A fitted model's guesses for possibly hypothetical materials (not simulated directly):

When a-Si0.04As0.23Se0.73 is calculated with ML-HSE06 (remark: a learned potential made the glass), the predicted Eg (without band tails) is 2.24 eV.

When the (001) surface of Fe4Mg3O24P6 (space group P-1) (from the bulk band edges) is calculated with ML-HSE06, the IP is 8.48 eV.